Surrogate-model predictions

* NiSi(011) [Pnma]/TiRe(100) [Pm-3m]: ML-predicted r2SCAN+rVV10 work of separation 5.13 J/m²
* TiPtSn(110) [F-43m]/SnS(100) [Pnma]: ML-predicted r2SCAN+rVV10 work of separation 1.37 J/m²
* Bi(0001)/CdF2(110): ML-predicted r2SCAN+rVV10 (remark: this method failed a lab check: a work of adhesion's change between two substrates) work of separation 0.48 J/m²
* Pd4S(100) [P-42_1c]/Cu2SiS3(010) [Cc]: ML-predicted r2SCAN+rVV10 (remark: this method failed a lab check: work of separation) work of separation 2.02 J/m²
* ZnS(10-10) [P6_3mc]/Xe(111) [Fm-3m]: ML-predicted r2SCAN+rVV10 work of separation 0.18 J/m²
* P4/mmm TiAl(110) on Fm-3m HfN(100): ML-predicted r2SCAN+rVV10 work of separation 2.18 J/m²
* TiGe2(001) [Fddd]/GeS(100) [Pnma]: ML-predicted r2SCAN+rVV10 (remark: this method failed a lab check: work of separation) work of separation 0.76 J/m²
* ScPd3(100) [Pm-3m]/Ta4AlC3(0001) [P6_3/mmc]: ML-predicted r2SCAN+rVV10 work of separation 4.66 J/m²
* P63/mmc Ta3AlC2(0001) on P6/mmm TiB2(0001): ML-predicted r2SCAN+rVV10 work of separation 8.04 J/m²
* Zn(0001) on B-ended TaB2(0001) (aluminium diboride structure): ML-predicted r2SCAN+rVV10 (remark: this method has passed no lab check, and failed one on pairs that react) work of separation 1.61 J/m²
* LiTa3O8(110) [C2/c]/RbErS2(10-14) [R-3m]: ML-predicted r2SCAN+rVV10 work of separation 0.5 J/m²
* Pmn21 Cu2MgSiS4(010) on I-42m Ag2ZnSnS4(110): ML-predicted r2SCAN+rVV10 work of separation 0.51 J/m²